These calculated values have been blurred a little, so none is exact

compound  space group  case  method  remark  result
zircon-type HfSiO4  -  diffusion of O-site N via O vacancies, +1 charge state  approximate r2SCAN  In r2SCAN a form with the empty site further from the guest, or the host further rearranged, lies up to 0.4 eV below the lowest compact form  migration barrier along [1 0 0] 1.95 eV
rutile SnO2  -  Hf hopping between interstitial positions, +4 charge state  approximate r2SCAN  -  migration barrier along [0 0 1] 1.43 eV
rhombohedral YOF  -  Ru hopping between interstitial positions, +1 charge state, unpaired electrons: 1  approximate HSE06  The lowest form's or the saddle's largest moves, in the smaller cell and then in HSE06, add up to over 0.8 Å, so HSE06's value is less sure  migration barrier within the (0 0 1) plane 3.29 eV
SiC  P63mc  Zn migration by the interstitial mechanism, 4H, charge +2  approximate HSE06  -  migration barrier within the (0 0 1) plane 1.42 eV